These calculated values have been blurred a little, so none is exact.

If approximate DFT-r2SCAN is used for an In dopant on a Ga site adjacent to an Al dopant on a Ga site in alpha-GaN, the resulting E_rel (lowest found at r = 4.5 Å, q = 0, zero at the nearest pair) is 0.1 eV.
For a substitutional P dopant adjacent to a substitutional Ge dopant in diamond (C), the approximate DFT-r2SCAN E_rel (lowest found at r = 2.95 Å, q = +1, zero at the nearest pair) is about -1.9 eV.
Approximate DFT-r2SCAN predicts the E_rel (lowest found at r = 3.61 Å, q = +1, zero at the nearest pair) for an O dopant on a C site adjacent to a Ga dopant on a Si site in 4H-SiC to be 1.26 eV.
At the approximate DFT-r2SCAN level, the E_rel (lowest found at r = 4.72 Å, q = 0, zero at the nearest pair) for F on O's site next to N on O's site in monoclinic HfO2 (P21/c) is about 0.1 eV.
When an O monovacancy adjacent to a Mg dopant on a Hf site in monoclinic HfO2 (P2_1/c) is treated with approximate DFT-r2SCAN, the E_rel (lowest found at r = 4.98 Å, q = 0, zero at the nearest pair) is about 1.07 eV.
The predicted E_rel (lowest found at r = 5.45 Å, q = -2, zero at the nearest pair) for a substitutional Zn dopant adjacent to a substitutional Ge dopant in c-Si, using approximate DFT-r2SCAN, is about 0.0 eV.
